Estimates, from a fitted model

Columns: ML-estimated band gap [electron-volts]; ML-estimated ion-clamped dielectric constant
Ti0.5Ge0.5Se2 0.8 11
InSb0.18As0.82 (P-43m, no. 215) 0.22 13
GaNaS4Sn 2.8 4.6
B2CrO6Y 3.7 3.6
Hg0.05Cd0.95Ga2O4 3.4 3.8
Be3Bi2Cl18CuRb4 2.6 2.9
Hg3Ge2Au2Se8 1.2 10
KNd2Rb3Te5 (Cmcm, no. 63) 1.9 5.2